Surrogate-model predictions

Calculations on a film of Ni₂Ge(001) on CaGeN₂(110) with ML-estimated r2SCAN+rVV10 (remark: this method failed a lab check: work of separation) yield an ideal work of separation of 2.4 J/m2.
With ML-estimated r2SCAN+rVV10, we obtain for a film of ScSe(100) on HgI₂(001) (remark: this method failed a lab check: work of separation) an ideal work of separation of 0.8 J/m2.
With ML-estimated r2SCAN+rVV10, we obtain for a film of MnPt(001) on Bi(0001) an ideal work of separation of 1.7 J/m2.
With ML-estimated r2SCAN+rVV10, we obtain for a film of NiFe₂O₄(100) [spinel (110)] on Cs₂PtCl₆(110) an ideal work of separation of 0.4 J/m2.
Calculations on Pm-3m FeRh(110) on R-3m Al4C3(0001) with ML-estimated r2SCAN+rVV10 (remark: this method failed a lab check: work of separation) yield an ideal work of separation of 2 J/m2.
With ML-estimated r2SCAN+rVV10, we obtain for a film of Ni₂Si(100) on Tl₂O(0001) (remark: this method failed a lab check: work of separation) an ideal work of separation of 1.3 J/m2.
With ML-estimated r2SCAN+rVV10, we obtain for W(110) on GeO₂(101) (rutile type) (remark: this method failed a lab check: a work of adhesion's change between two substrates) an ideal work of separation of 3.2 J/m2.
With ML-estimated r2SCAN+rVV10, we obtain for P-3m1 Zr5Te6(10-10) on P42/mbc PdSe(100) (remark: this method failed a lab check: work of separation) an ideal work of separation of 1.4 J/m2.
Calculations on Na(110) on Si-ended Mo3Si(110) (A15 structure) with ML-estimated r2SCAN+rVV10 (remark: this method has passed no lab check, and failed one on pairs that react) yield an ideal work of separation of 1.4 J/m2.
With ML-estimated r2SCAN+rVV10, we obtain for a film of MoN(11-20) on LaCd(111) an ideal work of separation of 3 J/m2.
With ML-estimated r2SCAN+rVV10, we obtain for Cmcm ZrGe2(010) on Pnma NaMgF3(101) (remark: this method failed a lab check: work of separation) an ideal work of separation of 1.1 J/m2.
Calculations on I4/mcm Mo5Si3(100) on C2/m In2Si2O7(010) with ML-estimated r2SCAN+rVV10 (remark: this method failed a lab check: work of separation) yield an ideal work of separation of 2.8 J/m2.
Calculations on a film of FeNi₃(111) on BaF₂(111) with ML-estimated r2SCAN+rVV10 (remark: this method failed a lab check: work of separation) yield an ideal work of separation of 0.6 J/m2.
Calculations on P-6m2 TaN(10-11) on P-3m1 ZrSe2(0001) with ML-estimated r2SCAN+rVV10 (remark: this method failed a lab check: work of separation) yield an ideal work of separation of 1.8 J/m2.
With ML-estimated r2SCAN+rVV10, we obtain for a film of AuSn(0001) on TbZn(111) an ideal work of separation of 3.1 J/m2.
Calculations on P4/mmm SrNb4O6(001) on P4/mmm CuAu(001) with ML-estimated r2SCAN+rVV10 yield an ideal work of separation of 1.7 J/m2.